Formula	Method	Remark	Predicted bandgap with tail states [eV]
amorphous S71Sc29 oxide	ML-DFT-HSE06	a learned potential made the glass	5.47